{"formula": "monolayer MoSSe (Se side down) on As(01-12)", "xc": "ML-r2SCAN+rVV10 with HSE06 band edges", "remark": "this method failed a lab check", "electron barrier [eV]": 0.83}
{"formula": "Pd(110)/1L-GaTe junction", "xc": "ML-r2SCAN+rVV10 with HSE06 band edges", "remark": "this method failed a lab check", "electron barrier [eV]": 0.98}
{"formula": "W(100)/1L-α-In₂Se₃ (tetrahedral In down) junction", "xc": "ML-r2SCAN+rVV10 with HSE06 band edges", "remark": "this method failed a lab check", "electron barrier [eV]": 0.40}
{"formula": "monolayer SnSe on Hf(0001)", "xc": "ML-r2SCAN+rVV10 with HSE06 band edges", "remark": "this method failed a lab check", "electron barrier [eV]": 0.86}
{"formula": "1T-TaSe₂/1L-BiOI junction", "xc": "ML-r2SCAN+rVV10 with HSE06 band edges", "remark": "this method failed a lab check", "electron barrier [eV]": 0.20}
{"formula": "NiTe₂/1L-BiOCl junction", "xc": "ML-r2SCAN+rVV10 with HSE06 band edges", "remark": "this method failed a lab check", "electron barrier [eV]": -0.01}
{"formula": "monolayer WSSe (Se side down) on Ru(10-10)", "xc": "ML-r2SCAN+rVV10 with HSE06 band edges", "remark": "this method failed a lab check", "electron barrier [eV]": 1.00}
{"formula": "monolayer PtTe2 on RhTe2", "xc": "ML-r2SCAN+rVV10 with HSE06 band edges", "remark": "this method failed a lab check", "electron barrier [eV]": 0.74}
{"formula": "Re(0001)/1L-ZrNCl junction", "xc": "ML-r2SCAN+rVV10 with HSE06 band edges", "remark": "this method failed a lab check", "electron barrier [eV]": 0.08}
{"formula": "HfSiS/1L-PtS₂ junction", "xc": "ML-r2SCAN+rVV10 with HSE06 band edges", "remark": "this method failed a lab check", "electron barrier [eV]": 0.66}
{"formula": "Cu₃Au(111)/1L-MoSSe (Se side down) junction", "xc": "ML-r2SCAN+rVV10 with HSE06 band edges", "remark": "this method failed a lab check", "electron barrier [eV]": 0.76}
{"formula": "Ru(112̄0)/1L-PtSe₂ junction", "xc": "ML-r2SCAN+rVV10 with HSE06 band edges", "remark": "this method failed a lab check", "electron barrier [eV]": 1.53}
{"formula": "Y(0001)/1L-α-In₂Se₃ (octahedral In down) junction", "xc": "ML-r2SCAN+rVV10 with HSE06 band edges", "remark": "this method failed a lab check", "electron barrier [eV]": 0.05}
{"formula": "ZrTe₂/1L-Bi₂Te₃ junction", "xc": "ML-r2SCAN+rVV10 with HSE06 band edges", "remark": "this method failed a lab check", "electron barrier [eV]": -0.07}
{"formula": "monolayer Bi2Te3 on TiSe2", "xc": "ML-r2SCAN+rVV10 with HSE06 band edges", "remark": "this method failed a lab check", "electron barrier [eV]": 0.26}
{"formula": "TaC(100)/1L-WSSe (S side down) junction", "xc": "ML-r2SCAN+rVV10 with HSE06 band edges", "remark": "this method failed a lab check", "electron barrier [eV]": 0.19}
{"formula": "Ti(112̄0)/1L-WSe₂ junction", "xc": "ML-r2SCAN+rVV10 with HSE06 band edges", "remark": "this method failed a lab check", "electron barrier [eV]": 0.69}
{"formula": "monolayer PtTe2 on Ru(10-10)", "xc": "ML-r2SCAN+rVV10 with HSE06 band edges", "remark": "this method failed a lab check", "electron barrier [eV]": 1.10}
{"formula": "Pt(110)/1L-GaS junction", "xc": "ML-r2SCAN+rVV10 with HSE06 band edges", "remark": "this method failed a lab check", "electron barrier [eV]": 1.03}
{"formula": "Td-MoTe₂/1L-Sb₂Te₃ junction", "xc": "ML-r2SCAN+rVV10 with HSE06 band edges", "remark": "this method failed a lab check", "electron barrier [eV]": 0.32}
{"formula": "Pd(100)/1L-GeS junction", "xc": "ML-r2SCAN+rVV10 with HSE06 band edges", "remark": "this method failed a lab check", "electron barrier [eV]": 0.99}
{"formula": "Ag(111)/1L-MoSe₂ junction", "xc": "ML-r2SCAN+rVV10 with HSE06 band edges", "remark": "this method failed a lab check", "electron barrier [eV]": 0.46}
{"formula": "MoSi₂(110)/1L-BiOI junction", "xc": "ML-r2SCAN+rVV10 with HSE06 band edges", "remark": "this method failed a lab check", "electron barrier [eV]": -0.61}
{"formula": "monolayer HfSe2 on ZrSiSe", "xc": "ML-r2SCAN+rVV10 with HSE06 band edges", "remark": "this method failed a lab check", "electron barrier [eV]": 0.31}